Estimates, from a fitted model

Columns: ML-estimated fundamental gap [eV]; ML-estimated atomic volume [Å³]
Rb4SiS4 is 3.50, 31.2
KAl3P2S10 (I41/a) is 3.51, 24.1
Co0.99Ni0.01AgO2 is 1.62, 10.96
CdS0.1Te0.9 is 1.45, 32.5
RuHg3Se4Br is 1.59, 26.3
BaW0.92Mo0.08O4 is 4.51, 16.40
KScS2O6 is 5.55, 15.11
Dy12Gd10Ba8O41 is 4.85, 15.52
MnCoS3 is 0.75, 16.15
SiBi0.3Sb0.7Te3 (R-3) is 0.42, 32.0
CsLaSe3Zn is 2.82, 32.0
KBiAg2S3 is 1.55, 24.5
LaAsS is 0.86, 23.6
Sb2Se2.82S0.18 is 1.16, 26.9
Cd0.94Mg0.06Se is 1.91, 27.8
Ca0.95Sr0.05As2H6O9 is 5.40, 11.00